Surrogate-model predictions

TaO2(110)/Cs2TeCl6(110) / ML-predicted r2SCAN+rVV10 (remark: this method failed a lab check: work of separation) / interface separation energy 0.61 J m⁻²
Fddd Sc2Te3(001) on F-43m YNiBi(110) / ML-predicted r2SCAN+rVV10 / interface separation energy 1.08 J m⁻²
Nb(111)/AgScSe2(0001) / ML-predicted r2SCAN+rVV10 (remark: this method failed a lab check: work of separation) / interface separation energy 2.82 J m⁻²
IrGe4(10-10)/CuPN2(110) / ML-predicted r2SCAN+rVV10 (remark: this method failed a lab check: work of separation) / interface separation energy 1.87 J m⁻²
P-62m TaN(10-10) on R-3m Bi(0001) / ML-predicted r2SCAN+rVV10 / interface separation energy 1.52 J m⁻²
Li(110)/NbC(100) / ML-predicted r2SCAN+rVV10 / interface separation energy 1.76 J m⁻²
Ti2N(110)/Ni3Se2(10-11) / ML-predicted r2SCAN+rVV10 / interface separation energy 3.63 J m⁻²
V6C5(0001)/hexagonal CdSe(0001)B / ML-predicted r2SCAN+rVV10 (remark: this method failed a lab check: work of separation) / interface separation energy 1.65 J m⁻²